ML estimates for real and hypothetical materials.

When GaTaY2O8 (space group P-1) is calculated with ML-r2SCAN shifted to the HSE06 gap, the estimated optical absorption onset relative to E_g is 0.159 eV. When C3Br6O2 (space group Pnma) is calculated with ML-r2SCAN+rVV10 shifted to the HSE06 gap, the estimated optical absorption onset relative to E_g is 0.139 eV. When Na2Se·5H2O (space group Cmcm) is calculated with ML-r2SCAN+rVV10 shifted to the HSE06 gap, the estimated optical absorption onset relative to E_g is 0.161 eV. We ran ML-r2SCAN+U shifted to the HSE06 gap on NiSr2F6 (space group P42/mnm) and found that its estimated optical absorption onset relative to E_g is 0.761 eV. We ran ML-r2SCAN+rVV10 shifted to the HSE06 gap on Li5I2Cl3 (space group C2/m) and found that its estimated optical absorption onset relative to E_g is 0.236 eV. When KAgF5 (space group Immm) is calculated with ML-r2SCAN shifted to the HSE06 gap, the estimated optical absorption onset relative to E_g is 0.118 eV. When MnNiNa2F8 (space group C2/m) is calculated with ML-r2SCAN+U shifted to the HSE06 gap, the estimated optical absorption onset relative to E_g is 0.224 eV. When MnZn4Te4Se (space group I-4) is calculated with ML-r2SCAN+rVV10 shifted to the HSE06 gap, the estimated optical absorption onset relative to E_g is 0.067 eV. When C10H15Sb5Cu2FeI2 (space group P-1) is calculated with ML-r2SCAN+rVV10 shifted to the HSE06 gap, the estimated optical absorption onset relative to E_g is 0.136 eV. When Y2FeTe4 (space group Fd-3m) is calculated with ML-r2SCAN shifted to the HSE06 gap, the estimated optical absorption onset relative to E_g is 0.528 eV. We ran ML-r2SCAN shifted to the HSE06 gap on Ag4Sr4TeSO12 (space group P-1) and found that its estimated optical absorption onset relative to E_g is 0.837 eV. We ran ML-r2SCAN+rVV10 shifted to the HSE06 gap on ScTlK2Cl6 (space group R3) and found that its estimated optical absorption onset relative to E_g is 0.079 eV. When C13H21LiS4 (space group P1) is calculated with ML-r2SCAN+rVV10 shifted to the HSE06 gap, the estimated optical absorption onset relative to E_g is 0.074 eV. When PbH2HgP5 (space group P-1) is calculated with ML-r2SCAN+rVV10 shifted to the HSE06 gap, the estimated optical absorption onset relative to E_g is 0.399 eV. We ran ML-r2SCAN+rVV10 shifted to the HSE06 gap on C12H8BN4O2 (space group P21) and found that its estimated optical absorption onset relative to E_g is 0.031 eV. When Zr4SrBa3O11Te (space group P4/nmm) is calculated with ML-r2SCAN shifted to the HSE06 gap, the estimated optical absorption onset relative to E_g is 0.390 eV. We ran ML-r2SCAN+rVV10 shifted to the HSE06 gap on K3TlI4 (space group I4/mmm) and found that its estimated optical absorption onset relative to E_g is 0.000 eV. When Li2Tl2PuSe4 (space group C2/m) is calculated with ML-r2SCAN shifted to the HSE06 gap, the estimated optical absorption onset relative to E_g is 0.306 eV. We ran ML-r2SCAN shifted to the HSE06 gap on CdCuF5 (space group P-1) and found that its estimated optical absorption onset relative to E_g is 0.107 eV. We ran ML-r2SCAN+rVV10 shifted to the HSE06 gap on PdMoN4H12O4 (space group I41/amd) and found that its estimated optical absorption onset relative to E_g is 0.144 eV. We ran ML-r2SCAN shifted to the HSE06 gap+SOC on Ga2U3O8(TeO3)2 (space group P-1) and found that its estimated optical absorption onset relative to E_g is 0.063 eV. When AlAgTeO (space group Cc) is calculated with ML-r2SCAN shifted to the HSE06 gap, the estimated optical absorption onset relative to E_g is 0.337 eV. When Cd3GeO4 (space group C2/c) is calculated with ML-r2SCAN+U shifted to the HSE06 gap, the estimated optical absorption onset relative to E_g is 0.744 eV. We ran ML-r2SCAN shifted to the HSE06 gap on Sr2ScAgB4S10 (space group P-1) and found that its estimated optical absorption onset relative to E_g is 0.143 eV. We ran ML-r2SCAN shifted to the HSE06 gap on Ba3AlO4F (space group I4/mcm) and found that its estimated optical absorption onset relative to E_g is 0.303 eV. We ran ML-r2SCAN+U+rVV10 shifted to the HSE06 gap on Fr2MnCl4 (space group I4/mmm) and found that its estimated optical absorption onset relative to E_g is 0.383 eV. We ran ML-r2SCAN+rVV10 shifted to the HSE06 gap on In2Te2O5 (space group P21/c) and found that its estimated optical absorption onset relative to E_g is 0.202 eV. We ran ML-r2SCAN+rVV10 shifted to the HSE06 gap on C8H15FN6O4Se (space group P-1) and found that its estimated optical absorption onset relative to E_g is 0.056 eV. When C14H20P2O2 (space group P21/c) is calculated with ML-r2SCAN+rVV10 shifted to the HSE06 gap, the estimated optical absorption onset relative to E_g is 0.063 eV. We ran ML-r2SCAN+rVV10 shifted to the HSE06 gap on Al2Se2BrCl (space group Cm) and found that its estimated optical absorption onset relative to E_g is 0.713 eV. We ran ML-r2SCAN+rVV10 shifted to the HSE06 gap on Cs4Cd3HgBi4Cl24 (space group P-1) and found that its estimated optical absorption onset relative to E_g is 0.173 eV. When YBa3B9O18 (space group P63/m) is calculated with ML-r2SCAN shifted to the HSE06 gap, the estimated optical absorption onset relative to E_g is 0.535 eV.